Surrogate-model predictions

* 4H-SiC in P63mc, Na on Si's site next to P on C's site: surrogate HSE06 binding energy with pair and constituents neutral 3.28 eV
* cubic BN, Mn substituting for B immediately neighbouring W substituting for B: ML-HSE06 complex binding energy for total charge +1 1.77 eV
* quartz (SiO2) in P3221, oxygen vacancy paired with a F_i interstitial: ML-predicted HSE06 (remark: shallow levels aren't counted) energy of the +1/-1 transition above the valence band top 4.61 eV
* β-Ga2O3, Zn_Ga-Mn_i pair: ML-HSE06 (remark: shallow levels aren't counted) position of the 0/-1 level above the VBM 4.04 eV
* rhombohedral LaAlO3 in R-3c, Ga on Al's site next to Mn on La's site: ML-HSE06 pair binding energy (Ga_Al(+1) + Mn_La(+2) → Ga_Al–Mn_La(+3)) 0.07 eV
* Si in Fd-3m, +1 state of N_Si with a neighbouring V_Si, diamond-cubic: ML-r2SCAN migration barrier 2.75 eV
* wurtzite ZnO, substitutional Al on the Zn site and one Y atom in place of a host Zn atom on neighbouring sites: surrogate HSE06 complex binding energy for total charge +2 -0.42 eV
* rutile TiO2, W_Ti-H_i complex: ML-estimated HSE06 reaction energy gain for W_Ti(+1) + H_i(+1) → W_Ti–H_i(+2) 0 eV